At the ML-DFT (r2SCAN) level, TiCr2NbC4 [P2/m] shows a reflectance (450 nm) of 48 %.
According to ML-r²SCAN + SOC, C5H16BrN2O4PPd [P-1] has a valence spin splitting of 0.0 meV.
According to ML-DFT (r2SCAN), SrLaZn4Sn2 [P3m1] has a reflectance (550 nm) of 55 %.
According to ML-DFT (r2SCAN), MgGa2S4 [Fd-3m] has a highest polar longitudinal frequency of 402 cm-1.
According to ML-DFT (r2SCAN), MnFe₅Pt₂ [P4/mmm] has a density of 11 g/cm³.
According to ML-r²SCAN + SOC, K₅LiZr₂As₂O₁₄ [C2/c] has a conduction spin splitting coefficient α of 0.000 eV Å.
According to ML-r²SCAN shifted to the HSE06 gap, Ca₅TiO₄(BO₃)₂ [Pmc2₁] has a predicted onset above band gap of 0.26 eV.
According to ML-DFT (r2SCAN), lead scandium antimonate (Pb₂ScSbO₆) [C2/c] has a vibrational free energy (298 K) of 16 meV/atom.
At the ML-DFT (r2SCAN) level, Li₆CuCO₇ [I4/mmm] shows a vibrational free energy (100 K) of 84 meV/atom.
At the ML-DFT (r2SCAN) level, magnesium silicon nitride (MgSiN₂) [I4̄2d] shows an electron polaron binding of 93 meV.
According to ML-DFT (r2SCAN), Fe₂RhRuP₂ [Pmc2₁] has a spin polarisation at Fermi level of -35 %.
According to ML-DFT (r2SCAN), Sc₄₀Mn₆In₉Si₅ [C222] has a unscreened plasma energy of free electrons of 1.3 eV.